Output of a DFT surrogate for possibly hypothetical materials.

crystal & symmetry & theory & κL (avg., isotopically pure, 300 K, r2SCAN-BTE) [W/m·K] \\
\hline
Na2PdS2 & Cmc21 & ML-r2SCAN+rVV10 & 2.77 \\